These calculated values have been blurred a little, so none is exact

Calculations on vacancy-assisted diffusion of substitutional Cl on O sites in ZrO2 (zirconium oxide) (space group P2_1/c) (monoclinic, charge state +3) with approximate hybrid DFT (HSE06) yield a barrier to migration along the (1 0 0) plane of 1.87 eV. Calculations on diffusion of interstitial La in In2O3 (indium oxide) (space group Ia-3) (bixbyite, charge state +3) with approximate DFT (r2SCAN) yield an E_m (3D) of 2.02 eV. With approximate hybrid DFT (HSE06), we obtain for a complex of an Al-on-Zr substitution and an Al-on-Zr substitution in ordered Hf0.5Zr0.5O2 (space group Pc) (ordered arrangement of the alloy atoms) a binding energy E_b for Al(Zr)^1- + Al(Zr)^1- ⇌ (Al(Zr)–Al(Zr))^2- (positive if bound) of 0.33 eV. Calculations on F migration by the interstitial mechanism in ZrSiO4 (space group I41/amd) (zircon-type, charge +1) with approximate hybrid DFT (HSE06) (remark: At the highest saddle the closed shell isn't the lowest electronic state) yield a migration barrier along [0 1 0] of 2.53 eV. With approximate hybrid DFT (HSE06), we obtain for a complex of an Y-on-Hf substitution and a La-on-Hf substitution in o-HfO2 (space group Pca2_1) (remark: the host may rearrange around La_Hf–Y_Hf(+2); the host may rearrange around La_Hf–Y_Hf(+1)) a (1+/2+) CTL above the VBM of 0.59 eV. Calculations on a complex of a Co interstitial and a Ge substitutional in Si with approximate hybrid DFT (HSE06) (remark: at or just beyond a band edge in HSE06) yield a (0/1+) CTL above the VBM of 1.49 eV. With approximate hybrid DFT (HSE06), we obtain for a complex of a P-on-Si substitution and an Al-on-Si substitution in 4H-SiC a binding energy E_b for neutral defects (positive if bound) of 3.56 eV. Calculations on a complex of a N-on-O substitution and a Mg-on-Al substitution in theta-Al2O3 with approximate hybrid DFT (HSE06) (remark: Mg_Al–N_O(+3) has rearranged away from the named sites; the host may rearrange around Mg_Al–N_O(+3)) yield a (2+/3+) CTL above the VBM of 0.1 eV. With approximate hybrid DFT (HSE06), we obtain for a complex of a C-on-N substitution and a B-on-Al substitution in AlN (aluminum nitride) a binding energy E_b for neutral defects (positive if bound) of 0.86 eV. Calculations on a complex of an Y-on-Ca substitution and an Y-on-Ca substitution in alpha-CaF2 with approximate hybrid DFT (HSE06) (remark: the host may rearrange around Y_Ca–Y_Ca(-2); the host may rearrange around Y_Ca(-1)) yield a binding energy E_b for Y(Ca)^1- + Y(Ca)^1- ⇌ (Y(Ca)–Y(Ca))^2- (positive if bound) of 0.25 eV. With approximate hybrid DFT (HSE06), we obtain for Mg on Zn's site next to Sn on Zn's site in wurtzite ZnO (space group P63mc) a binding energy E_b for neutral defects (positive if bound) of 0.25 eV. With approximate DFT (r2SCAN), we obtain for diffusion of interstitial Ca in MgO (magnesium oxide) (charge state +2) (remark: r2SCAN's barrier changed by -0.37 eV from the smaller supercell to the larger, so it may not be converged in the cell's size; In r2SCAN a form with the displaced host atom further from the guest, or the host further rearranged, lies up to 0.2 eV below the lowest compact form) an E_m (3D) of 1.65 eV. Calculations on S on O's site next to S on O's site in β-Ga2O3 (space group C2/m) with approximate hybrid DFT (HSE06) (remark: S_O–S_O(+4) may not be converged; the host may rearrange around S_O–S_O(+4)) yield a (2+/4+) CTL above the VBM of 0.88 eV. With approximate hybrid DFT (HSE06), we obtain for a complex of interstitial Ga and a Mg-on-Ga substitution in GaN (gallium nitride) (remark: Mg_Ga–Ga_i(+2) has rearranged away from the named sites) a binding energy E_b for Fermi level in the middle of the gap (positive if bound) of 4.21 eV. With approximate hybrid DFT (HSE06), we obtain for a complex of a F-on-S substitution and a Cl-on-S substitution in 2H-MoS2 a binding energy E_b for neutral defects (positive if bound) of -0.28 eV. With approximate hybrid DFT (HSE06), we obtain for a complex of a P-on-Si substitution and a B-on-Si substitution in sinoite (Si2N2O) a (0/1+) CTL above the VBM of 0.19 eV. Calculations on a complex of a missing N atom and a P-on-Si substitution in beta-Si3N4 (space group P6_3/m) with approximate hybrid DFT (HSE06) (remark: P_Si–v_N can rearrange into a lower defect) yield a binding energy E_b for Fermi level at the valence band maximum (positive if bound) of -0.95 eV. Calculations on vacancy-assisted diffusion of substitutional O on S sites in ZnS (zinc sulfide) (space group F-43m) (zinc-blende, charge state 0) with approximate DFT (r2SCAN) yield an E_m (3D) of 3.12 eV. Calculations on a complex of a H interstitial and a B-on-Si substitution in hafnon (HfSiO4) with approximate hybrid DFT (HSE06) yield a (2-/0) CTL above the VBM of 5.81 eV. With approximate hybrid DFT (HSE06), we obtain for a complex of a P-on-Si substitution and a F-on-O substitution in low quartz (SiO2) a binding energy E_b for F(O)^1- + P(Si)^1+ ⇌ (F(O)–P(Si))^0 (positive if bound) of 3.21 eV. Calculations on a complex of a F-on-O substitution and a F-on-O substitution in wurtzite BeO (space group P6_3mc) with approximate hybrid DFT (HSE06) yield a (2-/0) CTL below the CBM of 1.67 eV. With approximate hybrid DFT (HSE06), we obtain for a complex of a missing As atom and a Si-on-Ga substitution in CuAu-type In0.5Ga0.5As (ordered arrangement of the alloy atoms) a binding energy E_b for Si(Ga)^1+ + v(As)^1+ + e⁻ ⇌ (Si(Ga)–v(As))^1+ (positive if bound) of 0.24 eV. With approximate hybrid DFT (HSE06), we obtain for a complex of a Zn-on-Ga antisite defect and a Ga-on-Zn antisite defect in InGaZnO4 (indium gallium zinc oxide) (space group P2/m) (ordered arrangement of the alloy atoms) a (0/1+) CTL above the VBM of 0.06 eV. Calculations on a complex of a missing As atom and a Ga-on-As antisite defect in GaAs (gallium arsenide) with approximate hybrid DFT (HSE06) (remark: Ga_As–v_As(-3) can rearrange into a lower defect; Ga_As–v_As can rearrange into a lower defect) yield a (3-/1-) CTL above the VBM of 1.05 eV. With approximate hybrid DFT (HSE06), we obtain for a complex of a missing Sc atom and a N-on-O substitution in cubic Sc2O3 a binding energy E_b for N(O)^0 + v(Sc)^0 ⇌ (N(O)–v(Sc))^0 (positive if bound) of 4.28 eV.